Surrogate-model predictions

Formula & Space group & Case & Theory & Remark & Result \\
\hline
4H-SiC & P63mc & Ag on C's site next to As on Si's site & ML-HSE06 & shallow levels aren't counted & E(0/-1) - E$_{VBM}$ 1.7 eV \\
wurtzite aluminium nitride & - & defect pair of substitutional C on the Al site and substitutional Li on the Al site & estimated HSE06 & shallow levels aren't counted & E(-1/-3) - E$_{VBM}$ 5.08 eV \\
C-type yttrium sesquioxide & - & defect pair of substitutional C on the O site and substitutional Zr on the Y site & ML-estimated HSE06 & shallow levels aren't counted & E(+5/+3) - E$_{VBM}$ 2.38 eV \\
HfO2 & Pca21 & K on Hf's site next to interstitial O & ML-HSE06 & shallow levels aren't counted & E(+1/0) - E$_{VBM}$ 1.17 eV \\
rutile titanium(IV) oxide & P4$_2$/mnm, tetragonal & defect pair of substitutional Ga on the Ti site and substitutional La on the Ti site & estimated HSE06 & shallow levels aren't counted & E(0/-1) - E$_{VBM}$ 0.71 eV \\
diamond-cubic germanium & Fd-3m, cubic & defect pair of S on a lattice site and the K interstitial & ML-predicted HSE06 & shallow levels aren't counted & E(+1/0) - E$_{VBM}$ 0.74 eV \\
alpha-quartz SiO2 & P3221 & B on Si's site next to I on O's site & surrogate HSE06 & shallow levels aren't counted & E(+3/+2) - E$_{VBM}$ 0.14 eV \\
cubic gallium monophosphide & - & defect pair of substitutional Sc on the Ga site and a vacancy on the P sublattice & surrogate HSE06 & shallow levels aren't counted & E(+1/0) - E$_{VBM}$ 1.06 eV \\
zircon-type hafnium(IV) silicate & - & defect pair of substitutional B on the Si site and the vanadium interstitial & ML-HSE06 & shallow levels aren't counted & E(+1/0) - E$_{VBM}$ 4.41 eV \\
monoclinic InGaZnO$_4$ (indium gallium zinc oxide) & P2/m, monoclinic & defect pair of substitutional Hf on the In site and substitutional W on the Zn site, ordered mixed crystal & estimated HSE06 & shallow levels aren't counted & E(+4/+3) - E$_{VBM}$ 1.82 eV \\
diamond cubic Si & Fd-3m & interstitial Cl next to interstitial Mn & ML-HSE06 & shallow levels aren't counted & E(+2/+1) - E$_{VBM}$ 0.51 eV \\
monoclinic zirconium(IV) oxide & - & defect pair of substitutional Ag on the Zr site and substitutional C on the O site & ML-predicted HSE06 & shallow levels aren't counted & E(+1/0) - E$_{VBM}$ 3.52 eV \\
hexagonal lanthanum sesquioxide & - & defect pair of substitutional Ga on the La site and substitutional Te on the O site & ML-estimated HSE06 & shallow levels aren't counted & E(+6/+4) - E$_{VBM}$ 0.83 eV \\
beta-gallium sesquioxide & - & defect pair of substitutional B on the Ga site and substitutional P on the O site & ML-predicted HSE06 & shallow levels aren't counted & E(+3/+1) - E$_{VBM}$ 2.15 eV \\
c-diindium trioxide & - & defect pair of substitutional As on the O site and substitutional Ca on the In site & ML-estimated HSE06 & shallow levels aren't counted & E(+2/0) - E$_{VBM}$ 2.18 eV \\
alpha-beryllium monoxide & - & defect pair of substitutional B on the Be site and substitutional Ca on the Be site & estimated HSE06 & shallow levels aren't counted & E(+1/-1) - E$_{VBM}$ 7.21 eV \\
HfZrO4 & Pc & N on O's site next to Te on O's site, an ordered alloy & ML-estimated HSE06 & shallow levels aren't counted & E(+7/+5) - E$_{VBM}$ 0.89 eV \\
ceria (CeO2) & Fm-3m & P on Ce's site next to interstitial Be & surrogate HSE06 & shallow levels aren't counted & E(-1/-2) - E$_{VBM}$ 3.38 eV \\
zircon (ZrSiO$_4$) & - & defect pair of substitutional B on the Si site and substitutional Sc on the Zr site & estimated HSE06 & shallow levels aren't counted & E(-1/-2) - E$_{VBM}$ 1.6 eV \\
2H-moly disulfide & - & defect pair of substitutional Mg on the Mo site and a vacancy on the Mo sublattice & ML-HSE06 & shallow levels aren't counted & E(0/-1) - E$_{VBM}$ 0.28 eV \\
zinc-blende boron nitride & - & defect pair of substitutional Ga on the B site and substitutional Na on the B site & ML-predicted HSE06 & shallow levels aren't counted & E(0/-1) - E$_{VBM}$ 1.72 eV \\
B4 zinc monoxide & - & defect pair of substitutional Mg on the Zn site and substitutional Sb on the Zn site & surrogate HSE06 & shallow levels aren't counted & E(+2/+1) - E$_{VBM}$ 1.68 eV \\
hexagonal gallium mononitride & - & defect pair of substitutional Y on the Ga site and the O interstitial & ML-predicted HSE06 & shallow levels aren't counted & E(+1/0) - E$_{VBM}$ 0.37 eV \\
β-trisilicon tetranitride & - & defect pair of substitutional As on the N site and substitutional Hf on the Si site & surrogate HSE06 & shallow levels aren't counted & E(-1/-2) - E$_{VBM}$ 4.61 eV \\